Estimates from a network trained on simulations for materials that may not exist (not simulated directly).

Q: What does ML-r2SCAN+rVV10 give for a (-212) slab of K9Rb3Ga4Te3Se9 (P1, No. 1)?
A: The E_vac − E_VBM is 3.89 eV.

Q: What does ML-r2SCAN+rVV10 give for Cs2K2AlGe7P15 (C2/m, No. 12)?
A: The effective mass of holes is 1.33 m₀.

Q: What does ML-r2SCAN give for calcium palladium germanide (Ca2Pd6Ge) (R-3m, No. 166)?
A: The heat of formation is -0.68 eV atom⁻¹.

Q: What does ML-r2SCAN+rVV10 give for amorphous As9S62Se29 (remark: a learned potential made the glass)?
A: The energy of formation ΔE_f is 0.08 eV atom⁻¹.

Q: What does ML-r2SCAN with HSE06's shift give for amorphous As58Sb9Sn9Te24 (remark: a learned potential made the glass; this method failed a lab check)?
A: The predicted optical band gap E_g from the Tauc plot is 0.38 eV.

Q: What does ML-r2SCAN+rVV10 with HSE06 band edges give for a Cu(110) contact to single-layer MoSi2N4 (remark: this method failed a lab check)?
A: The Φ_Bn is 0.00 eV.

Task: estimate the ML-HSE06 result for Cu2MgGeSe2S2 (C2, No. 5).
Answer: predicted band gap 1.69 eV

Q: What does ML-r2SCAN+rVV10 give for Ga2TeSe2 (I41md, No. 109)?
A: The average linear thermal expansion coefficient at 300 K is 9.5 10⁻⁶/K.

Q: What does ML-r2SCAN+rVV10 give for a neutral Br vacancy in KSrGa2Pb2Br13 (Fddd) (Br-rich)?
A: The ΔE_f is 2.52 eV.

Q: What does ML-r2SCAN give for a stack with a mixed oxide of scandium (50%) and yttrium (50%) between amorphous SiO2 and amorphous HfO2 (remark: a learned potential made the glass; this method failed a lab check; the HfO2 is largely crystalline)?
A: The gate threshold voltage shift is -0.261 V.

Task: estimate the ML-r2SCAN result for a (114) slab of Ti3Mo intermetallic (Immm, No. 71).
Answer: WF 3.66 eV

Task: estimate the ML-r2SCAN result for glassy Al2O3–TiO2 (81.8 mol% Al2O3, 18.2 mol% TiO2) (remark: a learned potential made the glass).
Answer: per-atom formation energy -3.11 eV atom⁻¹

Q: What does ML-r2SCAN with HSE06 band edges give for Li at the Sr position in tetragonal Sr2MgWO6 (in the growth that favours it most) (remark: further charges may be stable)?
A: The defect formation energy E^f for a mid-gap Fermi level is 1.07 eV.

Q: What does ML-r2SCAN give for Ca2Al2Sb2As2O13 (P2221, No. 17)?
A: The predicted band gap is 3.82 eV.

Task: estimate the ML-r2SCAN+rVV10 result for a HfSiS contact to single-layer WSSe (S side down).
Answer: unrelaxed work of separation W_sep 0.29 J m-2

Q: What does ML-r2SCAN give for N in the Ni matrix (T = 700 K)?
A: The GB segregation free energy is -0.83 eV.

Task: estimate the ML-DD-r2SCANH with spin-orbit coupling result for Zn6Si7Ge2O24 (P3m1, No. 156).
Answer: predicted band gap 6.82 eV

Task: estimate the ML-r2SCAN+rVV10 result for a Ta(110)/NbB(111) stack (remark: this method failed a lab check).
Answer: interfacial cleavage energy 4.97 J m-2

Task: estimate the ML-r2SCAN with HSE06 band edges result for V on Eu's site in Eu2W3O12 (Pbcn) (remark: further charges may be stable).
Answer: charge-state transition level (-1/0) referenced to the VBM 3.57 eV

Task: estimate the ML-r2SCAN and HSE06 result for KScCu4Ge2F20 (P-1).
Answer: static k value 6.7

Task: estimate the ML-r2SCAN+rVV10 result for Ti2PTe2 in bilayer form (remark: this method failed a lab check).
Answer: reversible work of separation per unit interface area 0.371 J m-2

Q: What does an ML model of a learned potential give for glassy Ge15Sb7Se78 (at.%)?
A: The ρ is 4.23 g/cm3.

Q: What does ML-r2SCAN give for AuGa on CdS(10-10)?
A: The interface energy per unit area is 0.52 J m-2.

Q: What does an ML model of a dielectric-dependent hybrid with spin–orbit coupling give for the β-AlGa0.75In0.25O3/β-Ga0.5Al1.5O3 heterojunction, pseudomorphic on β-Ga2O3(001) (remark: this method failed a lab check)?
A: The valence-band edge of β-AlIn0.25Ga0.75O3 above that of β-Al1.5Ga0.5O3 is 0.15 eV.